Approximate values: calculated results with some random noise added.

When the BaSnO3/YLuO3 interface grown on LaScO3(001) is treated with approximate dielectric-dependent hybrid+SOC, the VBM of BaSnO3 relative to YLuO3 is about -1.42 eV.
The approximate dielectric-dependent hybrid+SOC prediction for the VBM of LaScO3 relative to PbZr0.5Hf0.5O3 of the LaScO3/PbZr0.5Hf0.5O3 interface grown on PbZr0.5Hf0.5O3(001) is about -0.64 eV.
Property: VBM of GaN relative to In0.125Al0.5Ga0.375N; system: the GaN/In0.125Al0.5Ga0.375N interface grown on GaN(0001) (remark: this method failed a lab check: barrier for holes); approximate HSE06+SOC value: about 0.11 eV.
Estimated VBM of AlAs0.5P0.5 relative to In0.0625Ga0.9375As0.4375P0.5625 for the AlAsP (50% P)/In0.0625Ga0.9375As0.4375P0.5625 interface grown on GaAs0.25P0.75(001) (approximate HSE06+SOC): -0.77 eV.
Evaluating the VBM of In0.1875Al0.8125As relative to Al0.6875Ga0.3125As for the InAlAs (18.75% In)/AlGaAs (68.75% Al) interface grown on GaAs(001) with approximate HSE06+SOC gives -0.03 eV.
Approximate dielectric-dependent hybrid+SOC | the La0.5Y0.5Sc0.25In0.75O3/Ba0.5Ca0.5ZrO3 interface grown on Ba0.5Ca0.5ZrO3(001) | VBM of La0.5Y0.5Sc0.25In0.75O3 relative to Ba0.5Ca0.5ZrO3 | 0.4 eV
Density functional theory with approximate dielectric-dependent hybrid+SOC puts the VBM of CaSn0.25Ti0.75O3 relative to Sr0.5Pb0.5Hf0.25Ti0.75O3 for the CaSn0.25Ti0.75O3/Sr0.5Pb0.5Hf0.25Ti0.75O3 interface grown on CaSn0.25Ti0.75O3(001) at about -1.4 eV.
In this work, the VBM of Ge relative to Si0.3125Ge0.65625Sn0.03125 for the Ge/Si0.3125Ge0.65625Sn0.03125 interface grown on Ge(001) at the approximate HSE06+SOC level is about 0.22 eV.
The approximate HSE06+SOC number for the VBM of Al0.875Ga0.125P0.1875Sb0.8125 relative to In0.1875Al0.4375Ga0.375Sb of the Al0.875Ga0.125P0.1875Sb0.8125/In0.1875Al0.4375Ga0.375Sb interface grown on AlSb(001) is about -0.31 eV.
Approximate HSE06+SOC puts the VBM of ZnSe0.375Te0.625 relative to Hg0.5625Cd0.4375S for the ZnSeTe (62.5% Te)/HgCdS (56.25% Hg) interface grown on CdS0.4375Se0.5625(001) at 0.85 eV.
This section concerns Zn0.375Mg0.625Se/In0.3125Al0.6875As0.9375Sb0.0625 on InP(110), whose VBM of Zn0.375Mg0.625Se relative to In0.3125Al0.6875As0.9375Sb0.0625 in approximate HSE06+SOC is about -1.28 eV.
